{"compound": "Mn3Cr6Sb2As12", "space_group": "Fmm2", "method": "ML-r²SCAN+rVV10", "modulus of rigidity (G) [GPa]": 51}